# Neural-network predictions for real and hypothetical materials (not first-principles results)

Task: estimate the ML-DFT-HSE06 result for La₃AgSiSe₇ in P6₃, no. 173.
Answer: predicted electronic band gap 2.36 eV

Q: What does ML-DFT-r2SCAN give for a dilute Ni solute in fcc Cu?
A: The dissolution energy from the elemental solute is 0.08 eV.

Q: What does ML-r2SCAN+rVV10 with HSE06 band edges give for orthorhombic SiS₂(010) on orthorhombic BaZnF₄(010), coincidence cell 2?
A: The valence band offset E_v(SiS₂) − E_v(BaZnF₄) is 2.17 eV.

Q: What does ML-DFT-r2SCAN give for Sr and O on each other's sites in SrCaScRuO₆ in P2₁, no. 4 (charge: 0)?
A: The defect formation energy E_form of a closely spaced antisite pair is 8.71 eV.

Q: What does ML-DFT-r2SCAN give for a neutral Ir vacancy in Nb3WIr4 in Pmmm (Ir-rich)?
A: The E_form is 3.12 eV.

Task: estimate the ML-DFT-r2SCAN result for the (10-10) surface of Mn2Ni3Ga in P63/mmc.
Answer: surface energy 1.95 J/m²

Q: What does an ML model of a dielectric-dependent hybrid with spin–orbit coupling give for the SrₓPb₁₋ₓTiO₃ (x = 0.5)/PbTiO₃ heterojunction grown on LaAl₀.₅Ga₀.₅O₃(001) (remark: this method failed a lab check)?
A: The valence band offset E_v(Sr₀.₅Pb₀.₅TiO₃) − E_v(PbTiO₃) is 0.00 eV.

Q: What does ML-r2SCAN with hybrid band edges give for a film of a-Ge₀.₆Ta₀.₄O₂.₂ on 4H-SiC (remark: a learned potential made the glass; this method failed a lab check)?
A: The conduction band offset E_c(Ge₀.₆Ta₀.₄O₂.₂) − E_c(4H-SiC) is 0.65 eV.

Q: What does ML-DFT-r2SCAN give for GdInCuSi in I4/mmm?
A: The ω_p is 4.15 eV.

Task: estimate the ML-r2SCAN+rVV10 result for amorphous In62Sn23W9Ga6 oxide (remark: a learned potential made the glass).
Answer: formation energy per atom (E_form) -1.85 eV per atom

Task: estimate the ML-DFT-r2SCAN result for amorphous Nb92Ge8 oxide (remark: a learned potential made the glass).
Answer: dielectric constant κ (static) 22.0

Q: What does ML-DFT-r2SCAN give for C₃H₆KNO₅ in P1̄, no. 2 (remark: without LO-TO splitting)?
A: The highest phonon wavenumber at q = 0 (without LO–TO splitting) is 3565 cm^-1.

Task: estimate the ML-r2SCAN+U result for Ni and Sr on each other's sites in SrYNiO4 in I4mm (charge: 0).
Answer: defect formation energy E_form of a closely spaced antisite pair 4.74 eV

Task: estimate the ML-DFT-r2SCAN result for the V-Al-Ta compound V₄AlTa₅ in P4/mmm, no. 123.
Answer: modulus of rigidity 60 GPa

Task: estimate the ML-r2SCAN+rVV10 result for Fr₄Dy₄SeO₁₀(001) in P4mm, no. 99 (remark: 4f levels left out).
Answer: valence band maximum below the vacuum level 2.61 eV

Task: estimate the ML-DFT-HSE06 result for Zn₂Se₃O₈(111) in C2/c, no. 15 (from the bulk band edges).
Answer: valence band maximum below the vacuum level 7.61 eV

Task: estimate the ML-DFT-r2SCAN result for the Ti-Al-Au compound Ti₄AlAu₃ in P4/mmm, no. 123.
Answer: ω_p 4.18 eV

Q: What does ML-DFT-HSE06 give for C12H15Cl2CoTa4O in P-1?
A: The predicted electronic band gap is 2.38 eV.

Q: What does ML-RPBE give for the (001) surface of Zn4Mo5 in I4/mmm?
A: The ΔE_C (RPBE) is 3.06 eV.

Task: estimate the ML-DFT-r2SCAN result for the V-Mo-Ir-W compound V₉MoIr₁₂W₂ in P2₁/m, no. 11.
Answer: bulk modulus K 305 GPa

Q: What does ML-DFT-r2SCAN give for a (010)-oriented surface of LiBe₄P₃ (lithium beryllium phosphide) in Pc, no. 7 (from the bulk band edges)?
A: The valence band maximum below the vacuum level is 4.69 eV.

Q: What does ML-DFT-r2SCAN give for KSi₃Te₃ in Pnma, no. 62?
A: The average lattice thermal conductivity κ_L at room temperature without isotope scattering (Boltzmann transport equation, r2SCAN) is 0.67 W m⁻¹ K⁻¹.

Task: estimate the ML-HSE06 with spin–orbit coupling result for the In₀.₁₈₇₅Al₀.₁₂₅Ga₀.₆₈₇₅As/InₓAl₁₋ₓP (x = 0.375) heterojunction grown on In₀.₁₂₅Al₀.₈₇₅Sb(001) (remark: this method failed a lab check).
Answer: valence band offset E_v(In₀.₁₈₇₅Al₀.₁₂₅Ga₀.₆₈₇₅As) − E_v(In₀.₃₇₅Al₀.₆₂₅P) 0.49 eV

Q: What does ML-DFT-r2SCAN give for Ca₂NF in Pnma, no. 62?
A: The E_form is -2.22 eV per atom.

Q: What does ML-r2SCAN+rVV10 with HSE06 band edges give for Br on Te's site in SnTe in Pnma (remark: further charges may be stable)?
A: The ε(0/+) − E_v is 0.46 eV.

Task: estimate the ML-DFT-r2SCAN result for the Ba-Sr-Ca-Au compound BaSrCaAu₂ in Cm, no. 8 (remark: without LO-TO splitting).
Answer: highest phonon wavenumber at q = 0 (without LO–TO splitting) 147 cm^-1

Q: What does ML-r2SCAN+rVV10 give for hexagonal Ru(0001)/chalcopyrite MgGeAs₂(110) (remark: this method failed a lab check)?
A: The interface separation energy is 2.79 J/m².

Q: What does ML-DFT-r2SCAN give for an amorphous SiO₂/HfO₂ stack with an oxide layer whose cations are 50% actinium and 50% cerium at a combined areal density of 10.9×10¹⁴ cm⁻² (remark: a learned potential made the glass; this method failed a lab check; the HfO2 is largely crystalline)?
A: The threshold voltage shift is -0.540 V.

Task: estimate the ML-DFT-r2SCAN result for ZnCuSi₂Ni₄ in I4/m, no. 87.
Answer: ω_p 5.53 eV

Q: What does ML-DFT-r2SCAN give for a (101̄0)-oriented surface of Ra₃TmMo₂O₉ (radium thulium molybdenum oxide) in P6₃/mmc, no. 194?
A: The DFT-r2SCAN CO adsorption energy is -1.23 eV.

Task: estimate the ML-r2SCAN+rVV10 result for Cs4BrCl3 in Cmmm.
Answer: effective mass of a hole (m*_h) 4.2 m₀

Task: estimate the ML-r2SCAN+rVV10 result for non-crystalline Si₀.₇₂B₀.₂₈O₁.₅₂N₀.₂₃ (remark: a learned potential made the glass).
Answer: volumetric mass density 2.18 g/cc